Approximate values from a learned model.

According to ML-r²SCAN, RbCd(BrO2)3 [R3] has a vibrational Helmholtz free energy at 100 K of 46 meV atom⁻¹.
At the ML-r2SCAN+U level, MgNi2F6 [P4_2/mnm] shows a mean vibrational frequency of 301 cm⁻¹.
At the ML-r2SCAN+U level, Cs2NiDyO4 [Cmc2_1] shows a density of 5.9 g/cm³.
According to ML-r²SCAN, Ti4Cu18Ni2Sn6Au5 [Pmm2] has an imaginary part of the dielectric constant due to interband transitions at 0.75 eV of 53.
At the ML-r²SCAN level, Sc3Zr2Mo3 [P3] shows an imaginary part of the dielectric constant due to interband transitions at 1.25 eV of 38.
According to ML-r²SCAN, Ca2WMoSi2C [Cm] has a Poisson ratio of 0.25.
At the ML-r2SCAN + SOC level, Tb2TcB6Se2O18 [P-1] shows a spin-orbit-induced spin splitting in the valence band of 0.0 meV.
According to ML-r²SCAN, Rb2Li14Pb3O14 [Immm] (300 K) has a frequency at 90% cumulative lattice thermal conductivity of 221 cm⁻¹.